README: all listed values are machine-learned estimates of what the stated method would give and should not be cited as calculations or measurements. Some random noise has been added.

For Na(110)/rhombohedral perovskite-structured LaAlO₃(11-20) with 12.4 atoms of Cl per square nanometre between film and substrate (remark: not checked against measurements), the ML-estimated r2SCAN relaxed work of separation (impurity left on the energetically preferred surface) is 0.8 J/m².
For the relaxed adhesion energy (work per area to split the interface, minimized over which surface keeps the impurity) of the interface between Pb(001) and caesium chloride-structured RuSi(110) containing 5.6 C atoms per square nanometre (remark: this method has passed no lab check, and failed one on pairs that react), ML-estimated r2SCAN+rVV10 yields 1.26 J/m².
Estimated work of adhesion (energy per area to part the interface into relaxed surfaces, leaving the impurity where the energy is lower) for Ag(111) in contact with K2NiF4-structured Sr₂TiO₄(001) across an interface containing Cr at an areal density of 13.3 nm^-2 (remark: not checked against measurements) (ML-estimated r2SCAN): about 1.40 J/m².
For a system consisting of Au(111) on rock salt-structured NbC(110) with S at a coverage of 0.38 ML trapped beneath the film (remark: not checked against measurements), the ML-estimated r2SCAN work of separation after relaxation is about 0.60 J/m².
The ML-estimated r2SCAN relaxed separation work for Sb(0001) on orthorhombic perovskite-structured LaGaO₃(120) with Cl at an areal density of 6.1 nm^-2 trapped beneath the film (remark: not checked against measurements) is 0.52 J/m².
For W(110) bonded to rock salt-structured TiN(110) with an amount of B equivalent to 0.55 ML in between (remark: this method has passed no lab check, and failed one on pairs that react), the ML-estimated r2SCAN+rVV10 relaxed film-substrate work of separation is about 3.9 J/m².
For Al(111) deposited over F at 11.3 atoms per nm² on Si₃N₄(10-10) (β-silicon nitride type) (remark: this method failed its lab check), the relaxed work of separation (impurity left on the energetically preferred surface) expected from ML-estimated r2SCAN+rVV10 is 3.0 J/m².
ML-estimated r2SCAN+rVV10 separation energy per unit area (after relaxation, impurity kept on the side that minimizes the energy) for a film of Sn(100) on wolframite-structured ZnWO₄(010) with B at a coverage of 0.80 ML at the interface (remark: this method failed a lab check: a work of adhesion's change between two substrates): 0.9 J/m².
Turning to La(001) on A-type sesquioxide-structured La₂O₃(0001) with Mg at 0.60 monolayer coverage between them (remark: not checked against measurements), the ML-estimated r2SCAN work of adhesion (energy per area to part the interface into relaxed surfaces, leaving the impurity where the energy is lower) amounts to 0.91 J/m².
This section concerns the Ag(111)/pseudobrookite-structured Ta₃N₅(110) boundary decorated with an amount of C equivalent to 0.31 ML (remark: not checked against measurements), whose relaxed interfacial work of separation in ML-estimated r2SCAN is 0.8 J/m².
Property: interfacial work of separation; system: the RuAl(110)/Y-terminated aluminium diboride-structured YB₂(11-21) stack with Si at 12.5 atoms per nm² between the layers (remark: not checked against measurements); ML-estimated r2SCAN value: 3.0 J/m².
For the relaxed work of separation (impurity left on the energetically preferred surface) of an overlayer of Pt(111) on fluorite-structured CaF₂(111) with 5.6 atoms of B per square nanometre at the buried interface (remark: this method failed a lab check: a work of adhesion's change between two substrates), ML-estimated r2SCAN+rVV10 yields 1.11 J/m².
ML-estimated r2SCAN | the interface between Ag(001) and Si-terminated A15-structured V₃Si(111) containing an amount of C equivalent to 0.43 ML (remark: not checked against measurements) | impurity-modified work of separation | 1.5 J/m²
What does ML-estimated r2SCAN give for the relaxed separation work of Cr(110) on MnP-structured NiGe(011) with N at an areal density of 5.6 nm^-2 between them (remark: not checked against measurements)? about 1.9 J/m².
Note that the ML-estimated r2SCAN+rVV10 separation energy per unit area (after relaxation, impurity kept on the side that minimizes the energy) for an overlayer of Co(0001) on CrB-structured VB(111) with 5.7e14 H atoms per square centimetre at the buried interface (remark: this method has passed no lab check, and failed one on pairs that react) is 4.0 J/m².
With exchange and correlation described by ML-estimated r2SCAN+rVV10, the interfacial work of separation (both surfaces relaxed, impurity retained by the one that binds it more strongly) for Ba(110) bonded to bixbyite-structured Sc₂O₃(110) with 1.0e15 atoms/cm² of F in between (remark: this method failed a lab check: a work of adhesion's change between two substrates) is 1.2 J/m².
